Approximate values: calculated results with some random noise added.

Checked the approximate HSE06 complex binding energy (isolated defects minus complex) for neutral pair from neutral constituents for a pair made of Mg replacing Ga and Ge replacing Ga in beta-Ga₂O₃ and got about 3.81 eV.
Q: What is the approximate HSE06 complex binding energy (isolated defects minus complex) for neutral pair from neutral constituents for In on Ge's site next to Sb on Ge's site in diamond-cubic Ge (Fd-3m)? A: about 1.34 eV.
Question: For a pair made of a Si-on-C antisite and Sc replacing Si in 4H-SiC, what is the complex binding energy (isolated defects minus complex) for neutral pair from neutral constituents in approximate HSE06? Answer: 0.52 eV.
Approximate HSE06 complex binding energy (isolated defects minus complex) for neutral pair from neutral constituents for a pair made of a Cu interstitial defect and a B substitutional in diamond cubic Si: about 1.8 eV.
The approximate HSE06 data give the complex binding energy (isolated defects minus complex) for neutral pair from neutral constituents for a pair made of S replacing O and Mg replacing Ga in beta-Ga₂O₃ (C2/m, no. 12) as about 1.06 eV.
Result for Al on Y's site next to Al on Y's site in cubic Y2O3 (Ia-3), approximate HSE06 level, complex binding energy (isolated defects minus complex) for neutral pair from neutral constituents: about 0.05 eV.
Next is a pair made of a vanadium interstitial defect and an Au substitutional in diamond cubic Si, where approximate HSE06 puts the complex binding energy (isolated defects minus complex) for neutral pair from neutral constituents at 1.8 eV.
Based on approximate HSE06, the complex binding energy (isolated defects minus complex) for neutral pair from neutral constituents for a pair made of a H interstitial defect and a Sn substitutional in Si-I is estimated at about 0.36 eV.
Our approximate HSE06 estimate of the complex binding energy (isolated defects minus complex) for neutral pair from neutral constituents for a pair made of a C interstitial defect and a B substitutional in diamond cubic Si is about 2.06 eV.
Density functional theory with approximate HSE06 puts the complex binding energy (isolated defects minus complex) for neutral pair from neutral constituents for a pair made of the Zr vacancy and Hf replacing Zr in monoclinic ZrO₂ (remark: the host may rearrange around Hf_Zr–v_Zr(0); Hf_Zr–v_Zr can rearrange into a lower defect; the host may rearrange around v_Zr(0); v_Zr can rearrange into a lower defect) at about -0.11 eV.
Going by approximate HSE06, the complex binding energy (isolated defects minus complex) for neutral pair from neutral constituents for a pair made of a Sn substitutional and an In substitutional in diamond cubic Si (Fd3̄m, no. 227) should be about 0.30 eV.
Question: For a pair made of a H interstitial defect and Si replacing Ga in CuAu-type In₀.₅Ga₀.₅As (chemically ordered alloy), what is the complex binding energy (isolated defects minus complex) for neutral pair from neutral constituents in approximate HSE06? Answer: 0.05 eV.
For the complex binding energy (isolated defects minus complex) for neutral pair from neutral constituents for a pair made of a F interstitial defect and P replacing Si in zinc-blende Si₀.₅Ge₀.₅ (F4̄3m, no. 216, chemically ordered alloy) (remark: P_Si(+1) can rearrange into a lower defect; F_i can rearrange into a lower defect), the approximate HSE06 value is 1.18 eV.
With approximate HSE06, the complex binding energy (isolated defects minus complex) for neutral pair from neutral constituents for a pair made of a Cu interstitial defect and Ba replacing Hf in monoclinic HfO₂ (P2₁/c, no. 14) (remark: the host may rearrange around Ba_Hf(0)) is about 5.55 eV.
The approximate HSE06 functional places the complex binding energy (isolated defects minus complex) for neutral pair from neutral constituents for Ca on Al's site next to Si on Al's site in alpha-Al2O3 (R-3c) at about 6.76 eV.
